Li9Ca7PuAu7F48 (space group P-31c) was studied in ML-r²SCAN+U, where its density of states effective mass for electrons equals 17.2 m_0.
Mg3CoO4 (space group C2/m) was studied in ML-r²SCAN+U, where its density of states effective mass for electrons equals 15.2 m_0.
CeCoB3O7 (space group Cmme) was studied in ML-r²SCAN+U, where its density of states effective mass for electrons equals 10.0 m_0.
K3RbBaTe3O12 (space group C2) was studied in ML-r2SCAN, where its density of states effective mass for electrons equals 0.61 m_0.
CsRb2MnCl5 (space group I4/mcm) was studied in ML-r²SCAN+U+rVV10, where its density of states effective mass for electrons equals 7.4 m_0.
C19H18N2 (space group P-1) was studied in ML-r²SCAN+rVV10, where its density of states effective mass for electrons equals 5.8 m_0.
Within ML-r²SCAN+rVV10, BaGd2Te4 (space group Pnma) is found to have a density of states effective mass for electrons of 0.53 m_0.
K2SnP2S6 (space group P-3) was studied in ML-r²SCAN+rVV10, where its density of states effective mass for electrons equals 0.86 m_0.
Within ML-r2SCAN, CsCuZrF7 (space group Cmcm) is found to have a density of states effective mass for electrons of 11.8 m_0.
RbSbAs3ClO6 (space group P-1) was studied in ML-r²SCAN+rVV10, where its density of states effective mass for electrons equals 2.8 m_0.
Within ML-r2SCAN, NbTl3Sn2F11 (space group Cm) is found to have a density of states effective mass for electrons of 4.8 m_0.
Within ML-r²SCAN+U, Y2V2O7 (space group C2/c) is found to have a density of states effective mass for electrons of 4.7 m_0.
Tl2NiGeO5 (space group P2_1/m) was studied in ML-r2SCAN, where its density of states effective mass for electrons equals 0.45 m_0.
Sr2FePSe5 (space group Pnma) was studied in ML-r²SCAN+rVV10, where its density of states effective mass for electrons equals 4.8 m_0.
KNa2LaBr6 (space group R3) was studied in ML-r²SCAN+rVV10, where its density of states effective mass for electrons equals 45 m_0.
Within ML-r2SCAN, CsAgTeCl6 (space group P312) is found to have a density of states effective mass for electrons of 3.5 m_0.